According to ML-HSE06 hybrid DFT, antisite Se on the Cd sublattice in SnCd2Se3 in Cc (remark: further charges may be stable) has an acceptor ionization energy (0/1-) of 0.89 eV.
According to ML-r2SCAN with HSE06 band edges, Mg replacing Sc in Sr2BiScO6 in P21/c (remark: further charges may be stable) has an acceptor ionization energy (0/1-) of 0.90 eV.
At the ML-r2SCAN+rVV10 with HSE06 band edges level, Sn replacing Cs in CsBa2I5 in Immm (remark: further charges may be stable) shows an acceptor ionization energy (0/1-) of 2.10 eV.
According to ML-r2SCAN with HSE06 band edges, V on Pr's site in Pr2(HPO3)3·H2O in P21/c (remark: further charges may be stable; 4f levels left out) has an acceptor ionization energy (0/1-) of 4.41 eV.
At the ML-r2SCAN with HSE06 band edges level, Pd replacing Li in Li7TaO6 in R3 (remark: further charges may be stable) shows an acceptor ionization energy (0/1-) of 3.92 eV.
At the ML-DD-RSH-CAM level, a missing Te atom in ZnCdTe2 in R3m (remark: further charges may be stable) shows an acceptor ionization energy (0/1-) of 1.80 eV.
At the ML-HSE06 hybrid DFT level, Sn replacing As in In2AsP in R3m (remark: further charges may be stable) shows an acceptor ionization energy (0/1-) of 0.29 eV.
According to ML-r2SCAN with HSE06 band edges, Na on Sr's site in Sr7Zr(BO3)6 in R-3 (remark: further charges may be stable) has an acceptor ionization energy (0/1-) of 1.66 eV.
At the ML-HSE06 hybrid DFT level, B replacing Si in Ag2CdSiTe4 in I-42m (remark: further charges may be stable) shows an acceptor ionization energy (0/1-) of 0.08 eV.
At the ML-r2SCAN with HSE06 band edges level, N on O's site in Mg2HfO4 in C2/m (remark: further charges may be stable) shows an acceptor ionization energy (0/1-) of 2.32 eV.
At the ML-r2SCAN with HSE06 band edges level, an O interstitial in Li4P2O7 in P-1 (remark: further charges may be stable) shows an acceptor ionization energy (0/1-) of 3.27 eV.
At the ML-HSE06 hybrid DFT level, Si replacing N in AlN in Fm-3m (remark: further charges may be stable) shows an acceptor ionization energy (0/1-) of 2.46 eV.
According to ML-HSE06 hybrid DFT, Cl on O's site in GaGeO3 in P-31m (remark: further charges may be stable) has an acceptor ionization energy (0/1-) of 3.43 eV.
At the ML-r2SCAN with HSE06 band edges level, Al replacing Zn in Rb2ZnH4 in Pnma (remark: further charges may be stable) shows an acceptor ionization energy (0/1-) of 4.31 eV.
At the ML-HSE06 hybrid DFT level, N replacing O in stillwellite-type SrBAsO5 (remark: further charges may be stable) shows an acceptor ionization energy (0/1-) of 2.27 eV.
According to ML-HSE06 hybrid DFT, N replacing O in SrCa(CO3)2 in Pmc21 (remark: further charges may be stable) has an acceptor ionization energy (0/1-) of 2.80 eV.
At the ML-r2SCAN+rVV10 with HSE06 band edges level, Bi replacing Se in RbAgSe4 in P212121 (remark: further charges may be stable) shows an acceptor ionization energy (0/1-) of 1.03 eV.
According to ML-r2SCAN with HSE06 band edges, vanadium replacing La in SrLa2Al2O7 in I4/mmm (remark: further charges may be stable) has an acceptor ionization energy (0/1-) of 3.49 eV.
According to ML-r2SCAN+rVV10 with HSE06 band edges, antisite Ag on the F sublattice in RbAgGeF6 in P312 (remark: further charges may be stable) has an acceptor ionization energy (0/1-) of 3.85 eV.
According to ML-r2SCAN+rVV10 with HSE06 band edges, Bi replacing Te in ZrGeTe4 in Cmc21 (remark: further charges may be stable) has an acceptor ionization energy (0/1-) of 0.06 eV.
According to ML-r2SCAN with HSE06 band edges, N replacing O in La3YO6 in R-3 (remark: further charges may be stable) has an acceptor ionization energy (0/1-) of 2.27 eV.
According to ML-DD-RSH-CAM, antisite Ta on the Y sublattice in Y3TaS7 in C2221 (remark: further charges may be stable) has an acceptor ionization energy (0/1-) of 1.87 eV.
According to ML-HSE06 hybrid DFT, antisite P on the Y sublattice in YAlP2 in R3m (remark: further charges may be stable) has an acceptor ionization energy (0/1-) of 1.25 eV.
According to ML-HSE06 hybrid DFT, a missing Ba atom in BaWO2F4 in P2/c (remark: further charges may be stable) has an acceptor ionization energy (0/1-) of 1.52 eV.